{"compound": "GdNp3O16V4", "space_group": "#12", "method": "ML-r²SCAN+U", "remark": "without LO-TO splitting", "highest zone-center phonon frequency [cm-1]": 856}
{"compound": "Ce3Gd2O9", "space_group": "#193", "method": "ML-r2SCAN", "remark": "without LO-TO splitting", "highest zone-center phonon frequency [cm-1]": 645}